{"formula": "Sr3Ga3Hf2SbO14", "sg": "#150", "case": "neutral antimony vacancy (VSb), Sb-rich growth conditions", "xc": "ML-r2SCAN", "formation enthalpy [eV]": 11.3}